Mg7Al22O40 (#8)
functional: ML-r2SCAN
hole mass: 9 m_e

RaGd2O4 (Pnma)
functional: ML-r2SCAN
hole mass: 4 m_e

Fe2NbV3(TiO4)6 (#1)
functional: ML-r²SCAN+U
hole mass: 29 m_e

Fe3I9Cl4F8 (#44)
functional: ML-r²SCAN+U+rVV10
hole mass: 1.8 m_e

LiTlGeF6 (P-1)
functional: ML-r2SCAN
hole mass: 3.1 m_e

C4H7Br8NaO3 (#2)
functional: ML-r²SCAN+rVV10
hole mass: 4 m_e

BiCd4O(GaO3)3 (#8)
functional: ML-r2SCAN
hole mass: 3.1 m_e

YCl5 (#10)
functional: ML-r²SCAN+rVV10
hole mass: 3.0 m_e

C9H10CoO9 (#2)
functional: ML-r²SCAN+U+rVV10
hole mass: 11 m_e

Cu2ZnSnO4 (P21)
functional: ML-r²SCAN+rVV10
hole mass: 4 m_e

NaCuZnF6 (#163)
functional: ML-r2SCAN
hole mass: 26 m_e

K7NaCd8As8 (#11)
functional: ML-r²SCAN+rVV10
hole mass: 0.6 m_e

rubidium fluosilicate (Rb2SiF6) (#225)
functional: ML-r2SCAN
hole mass: 18 m_e

LiNiAlF6 (P42nm)
functional: ML-r²SCAN+U+rVV10
hole mass: 18 m_e

W17H16Se4S (#195)
functional: ML-r²SCAN+rVV10
hole mass: 5 m_e

Rb2TaOCl5 (#107)
functional: ML-r²SCAN+rVV10
hole mass: 2.1 m_e

LiMnHg2O8·2H2O (#2)
functional: ML-r2SCAN
hole mass: 6 m_e

TiFeIrAl (#173)
functional: ML-r2SCAN
hole mass: 0.6 m_e

KV2NbO8 (#5)
functional: ML-r2SCAN
hole mass: 4 m_e

Pt3I4Br2Cl6 (#65)
functional: ML-r²SCAN+rVV10
hole mass: 1.3 m_e

C9H14O3 (#2)
functional: ML-r2SCAN
hole mass: 10 m_e

Cr2Fe2SO12 (#160)
functional: ML-r²SCAN+U
hole mass: 7 m_e

Cs2KBr3 (#164)
functional: ML-r²SCAN+rVV10
hole mass: 4 m_e

NaSiNbO5 (#14)
functional: ML-r2SCAN
hole mass: 4 m_e